{"compound": "ZnGaRu2", "space_group": "Fm-3m", "method": "ML-r2SCAN meta-GGA", "interband part of Im ε(ω) at a photon energy of 0.75 eV": 21.7}
{"compound": "CaIn2Li", "space_group": "P63/mmc", "method": "ML-r2SCAN meta-GGA", "interband part of Im ε(ω) at a photon energy of 0.75 eV": 17.0}